Learned estimates of DFT results for possibly hypothetical materials:

ML-HSE06+SOC gives MgTe/Hg0.1875Cd0.8125Te on CdTe(001) an estimated first layer's gap of 2.95 eV.
ML-HSE06+SOC gives InAlAs (In fraction 0.4375)/Hg0.25Zn0.25Mg0.5Se, coherently strained to (110)-oriented GaAs an estimated first layer's gap of 1.44 eV.
ML-HSE06+SOC gives In0.375Al0.1875Ga0.4375As/InAs, coherently strained to (110)-oriented InAs an estimated first layer's gap of 0.383 eV.
ML-HSE06+SOC gives AlAsP (P fraction 0.1875)/Hg0.3125Zn0.6875S0.375Se0.625, coherently strained to (001)-oriented InP an estimated first layer's gap of 1.66 eV.
ML-HSE06+SOC predicts that Hg0.1875Zn0.8125S0.25Se0.75/In0.1875Al0.3125Ga0.5As, coherently strained to (110)-oriented Ge has an estimated first layer's gap of 1.84 eV.
ML-HSE06+SOC predicts that AlAsP (P fraction 0.9375)/In0.125Al0.125Ga0.75As0.8125Sb0.1875, coherently strained to (001)-oriented In0.3125Al0.6875P has an estimated first layer's gap of 1.96 eV.
ML-HSE06+SOC gives AlGaSb (Al fraction 0.4375)/In0.25Al0.75As0.6875Sb0.3125, coherently strained to (110)-oriented GaSb an estimated first layer's gap of 1.08 eV.
ML-HSE06+SOC gives InP/GaAsSb (Sb fraction 0.6875), coherently strained to (001)-oriented ZnSe an estimated first layer's gap of 1.41 eV.
ML-HSE06+SOC gives CdMgS (Cd fraction 0.25)/In0.5Al0.125Ga0.375As, coherently strained to (001)-oriented GaAs an estimated first layer's gap of 3.72 eV.
ML-HSE06+SOC gives In0.6875Al0.0625Ga0.25As/In0.625Al0.375As0.125P0.875, coherently strained to (001)-oriented GaAs an estimated first layer's gap of 0.63 eV.
ML-HSE06+SOC gives Ge/In0.125Al0.875P0.75Sb0.25, coherently strained to (110)-oriented ZnSe an estimated first layer's gap of 0.70 eV.
ML-HSE06+SOC gives In0.1875Al0.4375Ga0.375As/In0.6875Ga0.3125As0.3125P0.6875, coherently strained to (001)-oriented GaP0.4375Sb0.5625 an estimated first layer's gap of 1.45 eV.
ML-HSE06+SOC predicts that GaN/In0.1875Ga0.8125N on AlN(0001) has an estimated first layer's gap of 3.26 eV.
ML-HSE06+SOC predicts that InGaAs (In fraction 0.4375)/AlGaAs (Al fraction 0.8125), coherently strained to (001)-oriented In0.375Al0.625As has an estimated first layer's gap of 0.71 eV.
ML-HSE06+SOC predicts that InGaAs (In fraction 0.375)/In0.0625Al0.9375P0.125Sb0.875, coherently strained to (001)-oriented GaSb has an estimated first layer's gap of 0.226 eV.
ML-HSE06+SOC predicts that InAlAs (In fraction 0.5)/GaAsSb (Sb fraction 0.375), coherently strained to (001)-oriented InAs has an estimated first layer's gap of 1.02 eV.